Machine-learning estimates for known or invented materials (not calculations).

With ML-HSE06 + spin-orbit coupling, we obtain for Al0.0625Ga0.9375As0.5625Sb0.4375/In0.125Ga0.875As on GaAs(001) (remark: this method failed a lab check) a band offset CBM(In0.125Ga0.875As) − CBM(Al0.0625Ga0.9375As0.5625Sb0.4375) of -0.3 eV.
With ML-HSE06 + spin-orbit coupling, we obtain for the CdMgSe (Cd content 6.25%)–In0.8125Ga0.1875As0.5P0.5 heterointerface, strained to InP (001) (remark: this method failed a lab check) a band offset CBM(In0.8125Ga0.1875As0.5P0.5) − CBM(Cd0.0625Mg0.9375Se) of -0.9 eV.
Calculations on Hg0.25Zn0.75Se0.9375Te0.0625/In0.125Al0.125Ga0.75Sb on In0.375Al0.625As(001) with ML-HSE06 + spin-orbit coupling (remark: this method failed a lab check) yield a band offset CBM(In0.125Al0.125Ga0.75Sb) − CBM(Hg0.25Zn0.75Se0.9375Te0.0625) of 0.6 eV.
With ML-HSE06 + spin-orbit coupling, we obtain for the InGaP (In content 31.25%)–InAlP (In content 50%) heterointerface, strained to GaAs (001) (remark: this method failed a lab check) a band offset CBM(In0.5Al0.5P) − CBM(In0.3125Ga0.6875P) of -0.1 eV.
Calculations on the In0.3125Ga0.6875As0.75Sb0.25–InGaP (In content 56.25%) heterointerface, strained to In0.375Al0.625P (001) with ML-HSE06 + spin-orbit coupling (remark: this method failed a lab check) yield a band offset CBM(In0.5625Ga0.4375P) − CBM(In0.3125Ga0.6875As0.75Sb0.25) of 0.3 eV.
With ML-HSE06 + spin-orbit coupling, we obtain for the AlGaAs (Al content 6.25%)–GaAsSb (Sb content 31.25%) heterointerface, strained to GaAs0.1875Sb0.8125 (001) (remark: this method failed a lab check) a band offset CBM(GaAs0.6875Sb0.3125) − CBM(Al0.0625Ga0.9375As) of 0.1 eV.
Calculations on the AlGaN (Al content 6.25%)–Mg0.1875Cd0.1875Zn0.625O heterointerface, strained to Cd0.1875Zn0.8125O (0001) with ML-HSE06 + spin-orbit coupling (remark: this method failed a lab check) yield a band offset CBM(Mg0.1875Cd0.1875Zn0.625O) − CBM(Al0.0625Ga0.9375N) of -0.5 eV.
Calculations on the AlGaAs (Al content 56.25%)–AlGaAs (Al content 25%) heterointerface, strained to Al0.625Ga0.375As0.4375Sb0.5625 (001) with ML-HSE06 + spin-orbit coupling (remark: this method failed a lab check) yield a band offset CBM(Al0.25Ga0.75As) − CBM(Al0.5625Ga0.4375As) of -0.3 eV.
With ML-HSE06 + spin-orbit coupling, we obtain for the indium arsenide–InAlAs (In content 37.5%) heterointerface, strained to InP (001) (remark: this method failed a lab check) a band offset CBM(In0.375Al0.625As) − CBM(InAs) of 0.9 eV.
With ML-HSE06 + spin-orbit coupling, we obtain for the Cd0.9375Mg0.0625Se0.5625Te0.4375–AlAsSb (Sb content 87.5%) heterointerface, strained to GaSb (110) (remark: this method failed a lab check) a band offset CBM(AlAs0.125Sb0.875) − CBM(Cd0.9375Mg0.0625Se0.5625Te0.4375) of 1.0 eV.
Calculations on the In0.75Al0.25P0.9375Sb0.0625–In0.125Ga0.875As0.4375Sb0.5625 heterointerface, strained to InP (001) with ML-HSE06 + spin-orbit coupling (remark: this method failed a lab check) yield a band offset CBM(In0.125Ga0.875As0.4375Sb0.5625) − CBM(In0.75Al0.25P0.9375Sb0.0625) of -0.1 eV.
With ML-HSE06 + spin-orbit coupling, we obtain for In0.5Ga0.5As/In0.5Al0.5As0.0625P0.9375 on GaAs(001) (remark: this method failed a lab check) a band offset CBM(In0.5Al0.5As0.0625P0.9375) − CBM(In0.5Ga0.5As) of 0.5 eV.
With ML-HSE06 + spin-orbit coupling, we obtain for the zinc sulfide–Hg0.3125Zn0.6875S0.6875Se0.3125 heterointerface, strained to Ge (110) (remark: this method failed a lab check) a band offset CBM(Hg0.3125Zn0.6875S0.6875Se0.3125) − CBM(ZnS) of -0.7 eV.
Calculations on the InGaSb (In content 6.25%)–Hg0.3125Cd0.4375Mg0.25Te heterointerface, strained to In0.75Al0.25As0.3125P0.125Sb0.5625 (110) with ML-HSE06 + spin-orbit coupling (remark: this method failed a lab check) yield a band offset CBM(Hg0.3125Cd0.4375Mg0.25Te) − CBM(In0.0625Ga0.9375Sb) of 0.2 eV.
With ML-HSE06 + spin-orbit coupling, we obtain for the In0.1875Al0.125Ga0.6875As–ZnSSe (Se content 87.5%) heterointerface, strained to InAs (001) (remark: this method failed a lab check) a band offset CBM(ZnS0.125Se0.875) − CBM(In0.1875Al0.125Ga0.6875As) of 0.4 eV.
With ML-HSE06 + spin-orbit coupling, we obtain for the Al0.4375Ga0.5625As0.5P0.5–GaAsP (P content 75%) heterointerface, strained to InP (001) (remark: this method failed a lab check) a band offset CBM(GaAs0.25P0.75) − CBM(Al0.4375Ga0.5625As0.5P0.5) of -0.1 eV.